Estimates for ideal, clean interfaces

compound; theory; work of separation W_sep [J/m²]
film of cubic LaCd (100) on cubic FeCo (110); surrogate r2SCAN+rVV10; 3.1